Machine-learning estimates, not calculations

| Formula | Space group | System | Method | Remark | Result |
|---|---|---|---|---|---|
| wurtzite AlN | P6₃mc, No. 186 | scandium replacing aluminum adjacent to phosphorus replacing aluminum | estimated HSE06 | - | binding energy Eb (Fermi energy at the valence band edge, > 0 is attractive) 0.13 eV |
| monoclinic HfO2 | P21/c | Y on Hf's site next to a vacancy of Hf | ML-HSE06 | - | binding energy Eb (Y_Hf¹⁻ + V_Hf²⁻ -> (Y_Hf–V_Hf)³⁻, > 0 is attractive) 0.09 eV |
| wurtzite GaN | - | tungsten replacing gallium adjacent to antimony replacing gallium | ML-HSE06 | - | binding energy Eb (neutral defects, > 0 is attractive) 0.56 eV |
| zinc-blende ZnS | F4̄3m, No. 216 | interstitial hydrogen adjacent to interstitial chromium | ML-predicted HSE06 | - | binding energy Eb (Crᵢ¹⁺ + Hᵢ¹⁻ -> (Crᵢ–Hᵢ)⁰, > 0 is attractive) 1.35 eV |
| C | Fd3̄m, No. 227 | interstitial chromium (Crᵢ) diffusion, diamond-cubic, charge state +2 | estimated r2SCAN | - | migration barrier 2.47 eV |
| cubic Y₂O₃ | - | oxygen vacancy adjacent to lanthanum replacing yttrium | ML-estimated HSE06 | shallow levels aren't counted | trap level Et − Ev (1−/2−) 5.54 eV |
| monoclinic ZrO₂ | P2₁/c, No. 14 | interstitial oxygen adjacent to interstitial iron | ML-estimated HSE06 | - | binding energy Eb (neutral defects, > 0 is attractive) 2.44 eV |
| rutile GeO2 | P42/mnm | S on O's site next to Sb on Ge's site | ML-estimated HSE06 | shallow levels aren't counted | trap level Et − Ev (5+/3+) 0.21 eV |
| ZB GaAs | - | interstitial copper adjacent to carbon replacing arsenic | surrogate HSE06 | - | binding energy Eb (C_As¹⁻ + Cuᵢ¹⁺ -> (C_As–Cuᵢ)⁰, > 0 is attractive) 0.53 eV |
| alpha-Al₂O₃ | - | selenium replacing oxygen adjacent to calcium replacing aluminum | estimated HSE06 | shallow levels aren't counted | trap depth Ec − Et (2+/1+) 6.84 eV |
| molybdenite (MoS₂) | P6₃/mmc, No. 194 | rhenium replacing molybdenum adjacent to hafnium replacing molybdenum | surrogate HSE06 | shallow levels aren't counted | trap level Et − Ev (0/1−) 0.2 eV |
| WSe2 | P63/mmc | Ge migration by the interstitial mechanism, bulk 2H, charge -2 | estimated HSE06 | - | migration barrier 1.28 eV |
| fluorite CeO₂ | - | interstitial chromium adjacent to interstitial cerium | ML-estimated HSE06 | - | binding energy Eb (Ceᵢ²⁺ + Crᵢ⁰ -> (Ceᵢ–Crᵢ)²⁺, > 0 is attractive) 0.83 eV |
| β-Ga₂O₃ | C2/m, No. 12 | oxygen vacancy adjacent to copper replacing gallium | surrogate HSE06 | - | binding energy Eb (Cu_Ga¹⁻ + V_O²⁺ -> (Cu_Ga–V_O)¹⁺, > 0 is attractive) 1.79 eV |
| B4 ZnO | - | interstitial vanadium adjacent to indium replacing zinc | estimated HSE06 | - | binding energy Eb (In_Zn¹⁺ + vanadiumᵢ¹⁺ + e⁻ -> (In_Zn–vanadiumᵢ)¹⁺, > 0 is attractive) -0.35 eV |
| zircon (ZrSiO₄) | - | titanium replacing silicon adjacent to titanium replacing silicon | estimated HSE06 | shallow levels aren't counted | trap level Et − Ev (0/1−) 4.94 eV |
| 4H-SiC | P63mc | Al on Si's site next to interstitial Cu | ML-HSE06 | - | binding energy Eb (neutral defects, > 0 is attractive) 3.41 eV |
| ordered Hf₀.₅Zr₀.₅O₂ | Pc, No. 7 | titanium replacing zirconium adjacent to aluminum replacing zirconium, an ordered alloy | ML-estimated HSE06 | - | binding energy Eb (Al_Zr⁰ + Ti_Zr¹⁺ -> (Al_Zr–Ti_Zr)¹⁺, > 0 is attractive) 0.39 eV |
| HfSiO₄ | I4₁/amd, No. 141 | zinc replacing hafnium adjacent to strontium replacing silicon | estimated HSE06 | shallow levels aren't counted | trap depth Ec − Et (2−/3−) 4.34 eV |
| C-type Sc₂O₃ | - | magnesium replacing scandium adjacent to gallium replacing scandium | ML-HSE06 | - | binding energy Eb (Ga_Sc⁰ + Mg_Sc⁰ -> (Ga_Sc–Mg_Sc)⁰, > 0 is attractive) 0.24 eV |
| ordered In₀.₅Ga₀.₅As | P4̄m2, No. 115 | vacancy-assisted diffusion of substitutional fluorine on arsenic sites, ordered zinc-blende, charge state +3 | surrogate r2SCAN | - | migration barrier 2.21 eV |
| tetragonal SrTiO₃ | - | magnesium replacing strontium adjacent to iodine replacing oxygen | surrogate HSE06 | - | binding energy Eb (I_O¹⁺ + Mg_Sr⁰ -> (I_O–Mg_Sr)¹⁺, > 0 is attractive) 0.49 eV |
| In2O3 | Ia-3 | As migration by the vacancy mechanism, bixbyite, on O's site, paired with a vacancy of O, charge -1 | estimated r2SCAN | - | migration barrier 2.85 eV |
| MgO (magnesium oxide) | Fm3̄m, No. 225 | tellurium replacing oxygen adjacent to boron replacing magnesium | ML-predicted HSE06 | - | binding energy Eb (Fermi energy at mid-gap, > 0 is attractive) 1.93 eV |
| Si | Fd-3m | vanadium migration by the interstitial mechanism, diamond-cubic, charge +3 | ML-HSE06 | - | migration barrier 1.35 eV |
| alpha-quartz SiO₂ | P3₂21, No. 154 | interstitial vanadium adjacent to an oxygen vacancy | surrogate HSE06 | - | binding energy Eb (V_O⁰ + vanadiumᵢ¹⁻ -> (V_O–vanadiumᵢ)¹⁻, > 0 is attractive) 1.31 eV |
| Si2N2O | Cmc21 | O on N's site next to interstitial Fe | ML-predicted HSE06 | - | binding energy Eb (O_N²⁻ + Feᵢ⁰ -> (O_N–Feᵢ)²⁻, > 0 is attractive) 2.02 eV |
| zinc-blende ZnSe | F-43m | Ga on Zn's site next to Y on Zn's site | ML-HSE06 | - | binding energy Eb (Ga_Zn¹⁻ + Y_Zn¹⁺ -> (Ga_Zn–Y_Zn)⁰, > 0 is attractive) 0.49 eV |
| cubic BAs | F-43m | Ag on B's site next to Si on B's site | ML-predicted HSE06 | - | binding energy Eb (Fermi energy at mid-gap, > 0 is attractive) 0.53 eV |
| 2H-WS₂ | - | oxygen replacing sulfur adjacent to arsenic replacing tungsten | surrogate HSE06 | - | binding energy Eb (neutral defects, > 0 is attractive) 0.04 eV |
| zinc-blende CdTe | - | rhenium replacing cadmium adjacent to gallium replacing cadmium | estimated HSE06 | shallow levels aren't counted | trap depth Ec − Et (2+/1+) 0.53 eV |
| A-type La₂O₃ | - | interstitial nitrogen adjacent to gallium replacing lanthanum | ML-estimated HSE06 | - | binding energy Eb (Ga_La⁰ + Nᵢ¹⁺ -> (Ga_La–Nᵢ)¹⁺, > 0 is attractive) 0.7 eV |